Na3BrCl2 in #164 was studied in ML-r2SCAN+rVV10, where its shear modulus equals 16.0 GPa.